A fitted model's guesses for possibly hypothetical materials (not simulated directly).

| Compound | Symmetry | System | Method | Remark | Result |
|---|---|---|---|---|---|
| YAgSrSe3 | C2/m, No. 12 | - | ML-r2SCAN meta-GGA | - | hole effective mass mh* 0.55 mₑ |
| Ag2SnTe2Se | Cmc21 | Pt on Sn's site | ML-r2SCAN+rVV10 with HSE06 band edges | further charges may be stable | ε(0/-) − Ev 0.28 eV |
| Au4Ag6La10Sr | P-6m2, No. 187 | - | ML-r2SCAN meta-GGA | - | estimated band gap 0.00 eV |
| Sn2MnCa2N4 | P222_1, No. 17 | - | ML-r2SCAN meta-GGA | - | hole effective mass mh* 1.56 mₑ |
| a-Si–Hf–O (28.7 at.% Si, 4.7 at.% Hf and 66.7 at.% O) | - | - | ML-r2SCAN meta-GGA | a learned potential made the glass | static relative permittivity εr 4.78 |
| ordered Cd0.5Zn0.5Te | P3m1, No. 156 | Sb_Zn defect, at the allowed chemical potentials that minimize its formation energy | ML-r2SCAN+rVV10 with HSE06 band edges | further charges may be stable | ΔHf (EF = E_VBM + Eg/2) 1.01 eV |
| CaBa2O3 | P-3m1, No. 164 | H_i defect | an ML model of the study of a defect (r2SCAN, against HSE06's band edges) | further charges may be stable | E_form (mid-gap Fermi level, growth conditions favoring the defect) 0.26 eV |
| NaBiSn3(PO4)6 | R3 | O vacancy | ML-DD-RSH-CAM | further charges may be stable | ε(0/-) − Ev 5.04 eV |
| SnO2-terminated cubic perovskite-structured BaSnO3 (001) covered by Cu3Au (111) | - | - | ML-r2SCAN+rVV10 with HSE06 band edges | - | Schottky barrier to the conduction band 0.15 eV |
| In2TeS4 | Cm | - | ML-r2SCAN meta-GGA | - | hole effective mass mh* 1.28 mₑ |
| Ibam SiSe2(110) on Pm-3m BaSnO3(100) | - | - | ML-r2SCAN+rVV10 with HSE06 band edges | - | VBO (SiSe2 − BaSnO3) -0.04 eV |
| Bi2Na3O6 | P2/c, No. 13 | Tb_Na defect | ML-r2SCAN with HSE06 band edges | further charges may be stable; 4f levels left out | ε(+/0) − Ev 1.35 eV |